compound, space group, method, result
Fe2GaVO6, P1, ML-r2SCAN+U, ZPVE 67.1 meV atom⁻¹
Cd2Ge2SbP3, C2, ML-r2SCAN+rVV10 and r2SCAN, electron polaron binding energy 3 meV